These calculated values have been blurred a little, so none is exact.

The conduction offset (film less substrate) that approximate r2SCAN+rVV10 with HSE06 band edges assigns to Pnma YF3(010) on P42/nmc ZrO2(100) is about 2.54 eV.
The free energy of segregation to grain boundaries obtained with approximate DFT-r2SCAN for the Ti(Ni) alloy at 550 K is about -0.64 eV.
Next is YN(100) on rhombohedral Ga₂O₃(101̄1), where approximate r2SCAN+rVV10 with HSE06 band edges puts the conduction offset (film less substrate) at about 0.17 eV.
Using approximate r2SCAN+rVV10, we find that the unrelaxed work of separation for the IrTe₂/monolayer WS₂ contact is about 0.28 J/m².
For the metastable transition level below conduction band (0/-1) for a Mg–Be defect pair (Mg(Ga)–Be(Ga)) in GaN, the approximate DFT-HSE06 value is about 3.42 eV.
Turning to Ca on Hf's site next to Ti on Hf's site in monoclinic HfO2 (P21/c) (remark: the host may rearrange around Ca_Hf–Ti_Hf(+1); the host may rearrange around Ca_Hf–Ti_Hf(0)), the approximate DFT-r2SCAN transition level above valence band (+1/0) amounts to about -0.1 eV.
